Q: What does ML-r2SCAN meta-GGA give for Ba3Zn3In8 in Immm?
A: The E_f is -0.41 eV atom⁻¹.

Task: estimate the ML-r2SCAN meta-GGA result for Na2In3Ge in P3m1.
Answer: plasma energy 3.44 eV

Q: What does ML-r2SCAN+rVV10 with HSE06 band edges give for NdOCl(001) on top of AgLaOS(001) (remark: 4f levels left out)?
A: The valence band discontinuity ΔEv (positive if higher in the film) is -3.44 eV.

Q: What does ML-r2SCAN meta-GGA give for ordered Mg0.75Zn0.25O in Cmmm, orthorhombic?
A: The high-frequency relative permittivity is 3.34.

Q: What does ML-r2SCAN meta-GGA give for Pt3In deposited on CdS(0001)?
A: The interfacial energy per unit area (γ_int) is 0.75 J/m2.

Task: estimate the ML-r2SCAN+rVV10 with HSE06 band edges result for Pb(111)/BaO(110) (rock salt type).
Answer: electron barrier height 0.63 eV

Task: estimate the ML-r2SCAN with HSE06's shift result for amorphous Hf52Si25Mg23 oxynitride with 50% N (remark: a learned potential made the glass; this method failed a lab check).
Answer: predicted E_Tauc 3.70 eV

Q: What does ML-r2SCAN+rVV10 give for Fe(110)/ReB2(10−10) (rhenium diboride type) (remark: this method failed a lab check)?
A: The work of separation (WoS) is 5.10 J/m2.

Task: estimate the ML-r2SCAN+U result for the neutral V_Mn defect in Mn3Ni5Sn2O10 in I212121, orthorhombic (Mn-rich regime).
Answer: formation energy E_f 2.23 eV

Q: What does ML-r2SCAN+U give for SrMn4O8 in C2/m, monoclinic (remark: without LO-TO splitting)?
A: The maximum zone-center phonon frequency (no LO-TO splitting) is 622 cm-1.

Q: What does ML-r2SCAN meta-GGA give for In2WO6 in P42/mnm, tetragonal?
A: The average LTC at 300 K excluding isotope scattering, from r2SCAN Boltzmann transport calculations is 12.0 W m⁻¹ K⁻¹.

Task: estimate the ML-r2SCAN+rVV10 result for ordered RbTe0.5Se1.5 in P21/c, monoclinic.
Answer: me* 1.51 m0